Crystal & Symmetry & Theory & Result \\
\hline
Y-Hf-Cu-Ir compound YHf$_7$Cu$_8$Ir$_8$ & Pm & ML-DFT (r2SCAN) & bare plasma frequency ω$_{pl}$ 3.05 eV \\
Co$_2$MnSe$_6$ (cobalt manganese selenide) & C2/m & ML-r2SCAN+rVV10 & bare plasma frequency ω$_{pl}$ 2.36 eV \\
LiMg$_6$In$_5$SnSb & P$\bar{1}$ & ML-DFT (r2SCAN) & bare plasma frequency ω$_{pl}$ 6.02 eV \\
Ta11FeRu5Pt4Rh & C2/m & ML-DFT (r2SCAN) & bare plasma frequency ω$_{pl}$ 3.35 eV \\
Hf-Ti-Mn-Al compound Hf$_2$Ti$_{25}$Mn$_{39}$Al$_{12}$ & Pca2$_1$ & ML-DFT (r2SCAN) & bare plasma frequency ω$_{pl}$ 1.51 eV \\
Li-Pt-Zn compound Li$_3$Pt$_2$Zn$_3$ & P$\bar{6}$2m & ML-DFT (r2SCAN) & bare plasma frequency ω$_{pl}$ 5.87 eV \\
Mn-Pd-Au compound Mn$_5$Pd$_2$Au & P4/mmm & ML-DFT (r2SCAN) & bare plasma frequency ω$_{pl}$ 3.55 eV \\
SrCu3Si2 & C2/m & ML-DFT (r2SCAN) & bare plasma frequency ω$_{pl}$ 4.37 eV \\
ZrCu$_3$Si$_2$ (zirconium copper silicide) & P$\bar{3}$m1 & ML-DFT (r2SCAN) & bare plasma frequency ω$_{pl}$ 4.27 eV \\
NiRhP$_6$ (nickel rhodium phosphide) & C2/m & ML-DFT (r2SCAN) & bare plasma frequency ω$_{pl}$ 2.29 eV \\
Zn3Fe2P2 & C2/m & ML-DFT (r2SCAN) & bare plasma frequency ω$_{pl}$ 2.17 eV \\
Cu$_{23}$O$_{12}$ (copper oxide) & P222 & ML-r2SCAN+U & bare plasma frequency ω$_{pl}$ 0.87 eV \\
Sc-Ta-Ru-Rh compound ScTaRuRh & Pm & ML-DFT (r2SCAN) & bare plasma frequency ω$_{pl}$ 4.18 eV \\
Cu-Ta-Mg compound Cu$_5$TaMg$_4$ & P4/mmm & ML-DFT (r2SCAN) & bare plasma frequency ω$_{pl}$ 6.21 eV \\
Sc6Cu23 & Fm-3m & ML-DFT (r2SCAN) & bare plasma frequency ω$_{pl}$ 3.41 eV \\
U-Zr-Cu compound U$_5$ZrCu$_4$ & P4/mmm & ML-DFT (r2SCAN) & bare plasma frequency ω$_{pl}$ 3.20 eV \\
Ca$_3$Y$_2$Ga$_3$Cu$_9$Ir$_3$ & P6$_3$/m & ML-DFT (r2SCAN) & bare plasma frequency ω$_{pl}$ 3.00 eV \\
ScV$_5$C$_4$ (scandium vanadium carbide) & C2/m & ML-DFT (r2SCAN) & bare plasma frequency ω$_{pl}$ 2.37 eV \\
Tl-Ti-In compound Tl$_2$TiIn & Fm$\bar{3}$m & ML-DFT (r2SCAN) & bare plasma frequency ω$_{pl}$ 4.29 eV \\
Ta-Hf-Al compound Ta$_3$Hf$_2$Al & P4/mmm & ML-DFT (r2SCAN) & bare plasma frequency ω$_{pl}$ 4.41 eV \\
TmAg2Al intermetallic & P6/mmm & ML-DFT (r2SCAN) & bare plasma frequency ω$_{pl}$ 4.84 eV \\
Nb2CuGa3 & P63/mmc & ML-DFT (r2SCAN) & bare plasma frequency ω$_{pl}$ 2.50 eV \\
Zn$_2$Au$_3$B (zinc gold boride) & I4$_1$md & ML-DFT (r2SCAN) & bare plasma frequency ω$_{pl}$ 5.47 eV \\
MnCoAsF & Pbca & ML-r2SCAN+rVV10 & bare plasma frequency ω$_{pl}$ 1.69 eV \\
TaNb$_3$V$_2$Si$_{12}$ (tantalum niobium vanadium silicide) & P$\bar{6}$m2 & ML-DFT (r2SCAN) & bare plasma frequency ω$_{pl}$ 2.77 eV \\
Sr-Au-Zn compound Sr$_2$Au$_5$Zn$_5$ & Im$\bar{3}$m & ML-DFT (r2SCAN) & bare plasma frequency ω$_{pl}$ 5.01 eV \\
Hf-Zr-Sn compound HfZrSn & I4mm & ML-DFT (r2SCAN) & bare plasma frequency ω$_{pl}$ 3.70 eV \\
ZnPd$_{12}$B$_6$ (zinc palladium boride) & R$\bar{3}$m & ML-DFT (r2SCAN) & bare plasma frequency ω$_{pl}$ 3.45 eV \\
Sc-Rh-Ti compound Sc$_3$Rh$_8$Ti & R3m & ML-DFT (r2SCAN) & bare plasma frequency ω$_{pl}$ 3.83 eV \\
Sc$_7$Ga$_5$Fe$_3$B$_7$ (scandium gallium iron boride) & P$\bar{6}$m2 & ML-DFT (r2SCAN) & bare plasma frequency ω$_{pl}$ 2.08 eV \\
MgBPt3Rh3W & P63/mmc & ML-DFT (r2SCAN) & bare plasma frequency ω$_{pl}$ 3.03 eV \\
Lu-Ir compound Lu$_5$Ir$_3$ & P6$_3$/mcm & ML-r2SCAN, from the Fermi surface & average plasma frequency 2.40 eV \\